Surrogate-model predictions

formula & space group & case & functional & remark & result \\
\hline
zincblende gallium monophosphide & No. 216 & Sn$_{\mathrm{Ga}}$-Co$_{\mathrm{i}}$ & estimated HSE & shallow levels aren't counted & trap level E$_{t}$ − E$_{v}$ (2+/+) 1.39 eV \\
hexagonal lanthanum sesquioxide & - & Ag$_{\mathrm{La}}$-Ge$_{\mathrm{La}}$ & ML-predicted HSE & shallow levels aren't counted & trap level E$_{t}$ − E$_{v}$ (+/0) 1.16 eV \\
wurtzite gallium mononitride & No. 186 & C$_{\mathrm{Ga}}$-F$_{\mathrm{N}}$ & estimated HSE & shallow levels aren't counted & trap level E$_{t}$ − E$_{v}$ (3+/+) 1.98 eV \\
B4 zinc monoxide & - & Sr$_{\mathrm{Zn}}$-F$_{\mathrm{i}}$ & ML-predicted HSE & shallow levels aren't counted & trap level E$_{t}$ − E$_{v}$ (0/−) 0.6 eV \\
alpha-quartz GeO2 & P3121 & Ni on Ge's site next to P on O's site & ML-estimated HSE & shallow levels aren't counted & trap level E$_{t}$ − E$_{v}$ (−/2−) 4.78 eV \\
4H-SiC & P63mc & P on Si's site next to a vacancy of C & estimated HSE & shallow levels aren't counted & trap level E$_{t}$ − E$_{v}$ (3+/2+) 0.67 eV \\
alpha-beryllium monoxide & - & Sc$_{\mathrm{Be}}$-Sr$_{\mathrm{Be}}$ & ML-predicted HSE & shallow levels aren't counted & trap level E$_{t}$ − E$_{v}$ (2+/+) 0.46 eV \\
zircon (ZrSiO$_{4}$) & - & Li$_{\mathrm{Si}}$-Mg$_{\mathrm{Si}}$ & ML-estimated HSE & shallow levels aren't counted & trap level E$_{t}$ − E$_{v}$ (2−/3−) 2.35 eV \\
monoclinic zirconium(IV) oxide & - & Y$_{\mathrm{Zr}}$-K$_{\mathrm{i}}$ & estimated HSE & shallow levels aren't counted & trap level E$_{t}$ − E$_{v}$ (+/0) 0.35 eV \\
alpha-quartz SiO2 & P3221 & As on Si's site next to Ga on O's site & ML-predicted HSE & shallow levels aren't counted & trap level E$_{t}$ − E$_{v}$ (2+/+) 2.2 eV \\
ordered Hf$_{0.5}$Zr$_{0.5}$O$_{2}$ & No. 7 & V$_{\mathrm{Hf}}$-Co$_{\mathrm{i}}$, atomically ordered alloy & estimated HSE & shallow levels aren't counted & trap level E$_{t}$ − E$_{v}$ (2+/+) 1.25 eV \\
monoclinic hafnium(IV) oxide & - & Nb$_{\mathrm{Hf}}$-Ta$_{\mathrm{Hf}}$ & ML-predicted HSE & shallow levels aren't counted & trap level E$_{t}$ − E$_{v}$ (2+/+) 3.55 eV \\
Cu2O & Pn-3m & Be on Cu's site next to Cl on O's site & ML-estimated HSE & shallow levels aren't counted & trap level E$_{t}$ − E$_{v}$ (+/0) 0.46 eV \\
Si2N2O & Cmc21 & vacancy of O next to interstitial Ni & ML-predicted HSE & shallow levels aren't counted & trap level E$_{t}$ − E$_{v}$ (+/0) 2.67 eV \\
beta-gallium sesquioxide & - & C$_{\mathrm{O}}$-Sc$_{\mathrm{Ga}}$ & ML-HSE & shallow levels aren't counted & trap level E$_{t}$ − E$_{v}$ (−/2−) 3.91 eV \\
germanium-I & - & Bi$_{\mathrm{Ge}}$-Li$_{\mathrm{i}}$ & ML-HSE & shallow levels aren't counted & trap level E$_{t}$ − E$_{v}$ (2+/0) 0.58 eV \\
zincblende gallium monoarsenide & No. 216 & La$_{\mathrm{Ga}}$-Zn$_{\mathrm{Ga}}$ & ML-predicted HSE & shallow levels aren't counted & trap level E$_{t}$ − E$_{v}$ (0/−) 0.1 eV \\
indium gallium zinc oxide & No. 10 & La$_{\mathrm{In}}$-V$_{\mathrm{Zn}}$, atomically ordered alloy & ML-estimated HSE & shallow levels aren't counted & trap level E$_{t}$ − E$_{v}$ (+/2−) 1.23 eV \\
c-diindium trioxide & - & Be$_{\mathrm{In}}$-F$_{\mathrm{i}}$ & estimated HSE & shallow levels aren't counted & trap level E$_{t}$ − E$_{v}$ (−/2−) 1.95 eV \\
zincblende Si$_{0.5}$Ge$_{0.5}$ & No. 216 & C$_{\mathrm{Si}}$-Mn$_{\mathrm{i}}$, atomically ordered alloy & surrogate HSE & shallow levels aren't counted & trap level E$_{t}$ − E$_{v}$ (+/0) 0.76 eV \\
β-trisilicon tetranitride & - & Mn$_{\mathrm{Si}}$-H$_{\mathrm{i}}$ & ML-estimated HSE & shallow levels aren't counted & trap level E$_{t}$ − E$_{v}$ (−/3−) 4.77 eV \\
rhombohedral LaAlO3 & R-3c & Be on La's site next to Ti on La's site & ML-HSE & shallow levels aren't counted & trap level E$_{t}$ − E$_{v}$ (+/0) 0.59 eV \\
wurtzite aluminium nitride & No. 186 & Li$_{\mathrm{Al}}$-Re$_{\mathrm{Al}}$ & ML-predicted HSE & shallow levels aren't counted & trap level E$_{t}$ − E$_{v}$ (2+/+) 0.36 eV \\
theta-Al2O3 & C2/m & Fe on Al's site next to Mo on Al's site & ML-predicted HSE & shallow levels aren't counted & trap level E$_{t}$ − E$_{v}$ (3+/2+) 0.75 eV \\
MgO & Fm-3m & F on O's site next to interstitial C & ML-estimated HSE & shallow levels aren't counted & trap level E$_{t}$ − E$_{v}$ (5+/3+) 0.95 eV \\
rutile tin(IV) oxide & - & Be$_{\mathrm{Sn}}$-P$_{\mathrm{Sn}}$ & ML-predicted HSE & shallow levels aren't counted & trap level E$_{t}$ − E$_{v}$ (+/0) 0.96 eV \\
anatase TiO2 & I41/amd & C on O's site next to interstitial N & ML-estimated HSE & shallow levels aren't counted & trap level E$_{t}$ − E$_{v}$ (3+/+) 3.07 eV \\
zinc-blende ZnS & F-43m & interstitial C next to interstitial vanadium (V, which isn't a vacancy) & ML-predicted HSE & shallow levels aren't counted & trap level E$_{t}$ − E$_{v}$ (0/−) 2.51 eV \\
zinc-blende AlAs & F-43m & C on Al's site next to Si on Al's site & ML-predicted HSE & shallow levels aren't counted & trap level E$_{t}$ − E$_{v}$ (2+/0) 1.19 eV \\
diamond cubic Si & Fd-3m & Ag on Si's site next to interstitial Si & ML-predicted HSE & shallow levels aren't counted & trap level E$_{t}$ − E$_{v}$ (0/−) 1.04 eV \\
2H-tungsten(IV) selenide & - & B$_{\mathrm{W}}$-Zr$_{\mathrm{W}}$ & ML-HSE & shallow levels aren't counted & trap level E$_{t}$ − E$_{v}$ (0/−) 0.06 eV \\
zinc-blende InP & F-43m & Ga on P's site next to N on P's site & surrogate HSE & shallow levels aren't counted & trap level E$_{t}$ − E$_{v}$ (4+/2+) 0.03 eV \\